Every entry in this file is a machine-learned estimate of what the listed functional would return, not a calculated or measured result. Some random noise has been added.

As for one Ge atom in place of a host Si atom at the interface of amorphous Ba<sub>0.8</sub>La<sub>0.2</sub>O<sub>1.1</sub> on Si(100) (remark: an idealized interface; a learned potential made the glass), the segregation energy (minimum dopant energy over interface sites minus its energy within the semiconductor) with ML-r2SCAN meta-GGA comes out at about -0.41 eV.
Property: segregation energy per dopant atom; system: Pd<sub>5</sub>B<sub>2</sub> on Si(111) with the Nb interstitial at the interface (remark: an idealized interface); ML-r2SCAN meta-GGA value: -1.8 eV.
Using ML-HSE06 hybrid DFT, we find that the pair binding energy for neutral defects (> 0 is attractive) for the complex formed by a C interstitial and a Sc substitutional in silicon-I is 2.2 eV.
Note that the ML-r2SCAN+rVV10 relaxed work of separation (cost per unit area of detaching the film, with the impurity on the more favourable face) for the interface between Sc(0001) and Si<sub>2</sub>N<sub>2</sub>O(110) containing 3.0e14 Al atoms per square centimetre (remark: this method failed its lab check) is 2.4 J m-2.
The ML-HSE06 hybrid DFT data give the binding energy (positive if they attract) (between neutral defects) for the S-Ta pair (S_As–Ta_Ga) in CuAu-I ordered InGaAs2 (P-4m2, no. 115, compositionally ordered alloy) as 0.2 eV.
For the relaxed separation energy per unit area of CaF<sub>2</sub>(110) covered first with 13.3 atoms/nm² of C and then with RuAl(110) (remark: not checked against measurements), ML-r2SCAN meta-GGA yields about 0.3 J m-2.
The ML-HSE06 hybrid DFT number for the incremental interstitial binding energy of diamond cubic Si containing the S_i defect attached to a single BeV defect (remark: all defects neutral) is 6.03 eV.
System: the Hf-Se pair (Hf(i)–Se(O)) in rutile GeO2 (P42/mnm, No. 136); functional: ML-HSE06 hybrid DFT; E_bind for neutral pair from neutral constituents (positive = bound): about -0.1 eV.
The binding energy of the added interstitial for the complex formed when an interstitial O atom joins the dopant-decorated vacancy P4V in Si (remark: all defects neutral), according to ML-HSE06 hybrid DFT, is -0.1 eV.
The table lists the ML-r2SCAN meta-GGA bulk-to-interface segregation energy for interstitial O at the plane of contact between amorphous Zr<sub>0.6</sub>Tm<sub>0.4</sub>O<sub>1.54</sub>N<sub>0.17</sub> and Si(100) (remark: an idealized interface; a learned potential made the glass) as -1.6 eV.
Next is an extra Zr atom between lattice sites attached to a vacancy whose nearest neighbours include one S in diamond cubic Si (Fd-3m), where ML-HSE06 hybrid DFT puts the capture energy (drop in energy on adding one neutral interstitial to the neutral cluster) at 3.03 eV.
The value we adopt for the ML-r2SCAN meta-GGA interfacial segregation energy (energy at the preferred interface site, taking the semiconductor interior as zero) of Bi at a site normally held by Ge at the junction of Al and Ge(100) (remark: an idealized interface) is -1.39 eV.
At the ML-HSE06 hybrid DFT level, the pair binding energy (neutral pair from neutral constituents, energy cost of separating the pair) for substitutional Na next to substitutional Zr in diamond cubic Si is 2.2 eV.
For an overlayer of Au(111) on B-terminated W<sub>2</sub>B(001) with 7.6 atoms/nm² of Al at the buried interface (remark: this method has passed no lab check, and failed one on pairs that react), the ML-r2SCAN+rVV10 relaxed separation work is about 2.82 J m-2.
Modelling a Co dopant on a Ge site paired with a H dopant on a Ge site in zinc blende Si<sub>0.5</sub>Ge<sub>0.5</sub> (F-43m, No. 216, ordered alloy structure) with ML-HSE06 hybrid DFT, one finds that the binding energy (positive if they attract) (between neutral defects) is 0.8 eV.
Question: For interstitial Co next to interstitial Cr in zinc-blende GaP (F-43m), what is the binding energy (positive if they attract) (between neutral defects) in ML-HSE06 hybrid DFT? Answer: 1.26 eV.
